Formula & Space group & Functional & Interband imaginary permittivity ε″ at 5 eV \\
\hline
Rh2PtTe4 & C2/m, #12 & ML-r2SCAN & 6.97 \\
Sc2Zn3Si & Pmc21, #26 & ML-r2SCAN & 10.8 \\